{"compound": "triclinic Fe1 Ga1 O4 P1", "space_group": "No. 2", "system": "for T = 300 K", "method": "ML-r2SCAN+U", "thermal diffusivity due to phonons [mm²/s]": 0.9}
{"compound": "LiInF4", "space_group": "P-62m", "system": "at 300 K", "method": "ML-r²SCAN", "thermal diffusivity due to phonons [mm²/s]": 1.0}
{"compound": "rhombohedral Ba3 Fe1 La1 S6", "space_group": "No. 167", "system": "for T = 300 K", "method": "ML-r2SCAN+rVV10", "thermal diffusivity due to phonons [mm²/s]": 1.2}
{"compound": "TeP2", "space_group": "P43212", "system": "at 300 K", "method": "ML-r²SCAN", "thermal diffusivity due to phonons [mm²/s]": 2.5}
{"compound": "monoclinic As4 Ca1 Co1 O12", "space_group": "No. 15", "system": "for T = 300 K", "method": "ML-r2SCAN+U", "thermal diffusivity due to phonons [mm²/s]": 0.8}
{"compound": "triclinic Co1 K4 P2 S8", "space_group": "No. 2", "system": "for T = 300 K", "method": "ML-r²SCAN", "thermal diffusivity due to phonons [mm²/s]": 0.4}
{"compound": "orthorhombic Ba1 O4 Tl2", "space_group": "No. 62", "system": "for T = 300 K", "method": "ML-r²SCAN", "thermal diffusivity due to phonons [mm²/s]": 1.3}
{"compound": "rhombohedral Be1 Li2 Mg1 O8 Sc2 Si1", "space_group": "No. 146", "system": "for T = 300 K", "method": "ML-r²SCAN", "thermal diffusivity due to phonons [mm²/s]": 3.1}
{"compound": "cubic Ag3 Nb1 Se4", "space_group": "No. 215", "system": "for T = 300 K", "method": "ML-r2SCAN+rVV10", "thermal diffusivity due to phonons [mm²/s]": 1.4}
{"compound": "triclinic Hf1 Lu4 O8", "space_group": "No. 1", "system": "for T = 300 K", "method": "ML-r²SCAN", "thermal diffusivity due to phonons [mm²/s]": 3.4}
{"compound": "ScAsO3", "space_group": "R3c", "system": "at 300 K", "method": "ML-r²SCAN", "thermal diffusivity due to phonons [mm²/s]": 3.3}
{"compound": "monoclinic Bi1 Fe1 Na2 O12 Si4", "space_group": "No. 4", "system": "for T = 300 K", "method": "ML-r2SCAN+U", "thermal diffusivity due to phonons [mm²/s]": 0.8}